Values estimated by a neural network:

Hf3SiC2 (space group Ama2, #40)
functional: ML-r2SCAN
intrinsic resistivity at 300 K: 25.3 μΩ-cm

Sr2GaZrS5 (space group Cmc21)
functional: ML-PBEsol
intrinsic resistivity at 300 K: 96 μΩ-cm

Hf2Si (space group I4/mcm, #140)
functional: ML-r2SCAN
intrinsic resistivity at 300 K: 20.7 μΩ-cm

Hf2BiP (space group P63/mmc, #194)
functional: ML-PBEsol
intrinsic resistivity at 300 K: 29.6 μΩ-cm

TaBeB (space group I-4m2)
functional: ML-r2SCAN
intrinsic resistivity at 300 K: 10.8 μΩ-cm

Y2Mg (space group Pnma)
functional: ML-r2SCAN
intrinsic resistivity at 300 K: 105 μΩ-cm

Tm6Co7Ge8Mo (space group Fmmm)
functional: ML-r2SCAN
intrinsic resistivity at 300 K: 79 μΩ-cm

Co6Ni8Ge5 (space group R-3, #148)
functional: ML-r2SCAN
intrinsic resistivity at 300 K: 33.6 μΩ-cm

PbBi2 (space group P6/mmm, #191)
functional: ML-PBEsol with spin–orbit coupling
intrinsic resistivity at 300 K: 33.6 μΩ-cm

MgTc (space group P4/nmm, #129)
functional: ML-PBEsol
intrinsic resistivity at 300 K: 16.8 μΩ-cm

YRh2Zn (space group P4/mmm, #123)
functional: ML-r2SCAN
intrinsic resistivity at 300 K: 9.9 μΩ-cm

Li3B2C6 (space group Fmm2)
functional: ML-r2SCAN
intrinsic resistivity at 300 K: 7.5 μΩ-cm

Sr3CaRh (space group C2221, #20)
functional: ML-PBEsol with spin–orbit coupling
intrinsic resistivity at 300 K: 33.9 μΩ-cm

Sr2IrPt (space group R3m)
functional: ML-PBEsol
intrinsic resistivity at 300 K: 20.9 μΩ-cm

Ni3SiH (space group R-3c, #167)
functional: ML-r2SCAN
intrinsic resistivity at 300 K: 14.9 μΩ-cm

La6CoIn (space group C2/m, #12)
functional: ML-r2SCAN
intrinsic resistivity at 300 K: 183 μΩ-cm

MgNi2P (space group Pnma, #62)
functional: ML-r2SCAN
intrinsic resistivity at 300 K: 37.5 μΩ-cm

Ti7Zn (space group I4/mmm)
functional: ML-PBEsol
intrinsic resistivity at 300 K: 128 μΩ-cm

SrCu2Ge2 (space group I4/mmm, #139)
functional: ML-r2SCAN
intrinsic resistivity at 300 K: 12.6 μΩ-cm

ScMgPd14 (space group P6/mmm, #191)
functional: ML-PBEsol
intrinsic resistivity at 300 K: 22.0 μΩ-cm

KAu3Pb6 (space group P21/m)
functional: ML-r2SCAN
intrinsic resistivity at 300 K: 88 μΩ-cm

Sc5Sn3N (space group P63/mcm, #193)
functional: ML-PBEsol with spin–orbit coupling
intrinsic resistivity at 300 K: 89 μΩ-cm

Ti3S2 (space group I4/mmm, #139)
functional: ML-r2SCAN
intrinsic resistivity at 300 K: 33.0 μΩ-cm

Sr4Co3NiGe4 (space group P-1, #2)
functional: ML-PBEsol
intrinsic resistivity at 300 K: 84 μΩ-cm

Sc3GeTi2 (space group C2/c, #15)
functional: ML-r2SCAN
intrinsic resistivity at 300 K: 195 μΩ-cm

HfN (space group Fm-3m, #225)
functional: ML-PBEsol
intrinsic resistivity at 300 K: 11.1 μΩ-cm

V2B (space group Fd-3m, #227)
functional: ML-PBEsol with spin–orbit coupling
intrinsic resistivity at 300 K: 30.3 μΩ-cm

Ca3Tl3Ru2Rh3 (space group I4/mmm, #139)
functional: ML-r2SCAN
intrinsic resistivity at 300 K: 46.1 μΩ-cm

Ca2CoSi (space group R3m)
functional: ML-r2SCAN
intrinsic resistivity at 300 K: 24.8 μΩ-cm

Os3Al (space group Fm-3m, #225)
functional: ML-PBEsol
intrinsic resistivity at 300 K: 18.0 μΩ-cm

ScMg2Zr4 (space group Cmmm, #65)
functional: ML-r2SCAN
intrinsic resistivity at 300 K: 67 μΩ-cm

Zr2Te (space group Pnma, #62)
functional: ML-PBEsol with spin–orbit coupling
intrinsic resistivity at 300 K: 97 μΩ-cm